Surrogate-model predictions

HfO2 (space group Pca21), N on O's site next to Ni on Hf's site; surrogate HSE06 hybrid DFT; pair binding energy for N_{O}¹⁻ + Ni_{Hf}³⁻ + e⁻ -> (N_{O}–Ni_{Hf})⁵⁻ (isolated defects minus complex) -0.4 eV
4H-SiC (space group P6₃mc, No. 186), Zn_{Si}–Hᵢ pair; surrogate HSE06 hybrid DFT; pair binding energy for E_F at the CBM (isolated defects minus complex) -0.41 eV